Learned estimates of DFT results for materials that may not exist

ML-r²SCAN+rVV10 gives MgSiSe3 (P-1) a CBM effective mass of 0.66 mₑ.

ML-DFT-r2SCAN gives Ba4Sr3Hf2MgN8 (Pnna) a CBM effective mass of 0.61 mₑ.

ML-DFT-r2SCAN predicts that Cs4IrO4 (C2/m) has a CBM effective mass of 11.6 mₑ.

ML-r²SCAN+rVV10 predicts that MoO2Cl2·H2O (Pmn21) has a CBM effective mass of 4.0 mₑ.

ML-r²SCAN+U+rVV10 gives V6PCl17 (C2) a CBM effective mass of 16.6 mₑ.

ML-r²SCAN+rVV10, without spin-orbit coupling, over all directions predicts that CdSiAg2SeS3 (C2/c) has a CBM effective mass of 0.220 mₑ.

ML-r²SCAN+rVV10 gives Tl2(SH)Br (P21/m) a CBM effective mass of 0.34 mₑ.

ML-r²SCAN+rVV10 predicts that Ra2GaSbS5 (Pnma) has a CBM effective mass of 0.74 mₑ.

ML-r²SCAN+rVV10 predicts that BeAl2SiP4 (I-4) has a CBM effective mass of 0.34 mₑ.

ML-DFT-r2SCAN predicts that CuRuF7 (Imma) has a CBM effective mass of 11.5 mₑ.

ML-DFT-r2SCAN gives Be2VO4(OH) (P42/mnm) a CBM effective mass of 7.8 mₑ.

ML-r²SCAN, without spin-orbit coupling, over all directions predicts that HgGa4Sb4Te (R3m) has a CBM effective mass of 0.050 mₑ.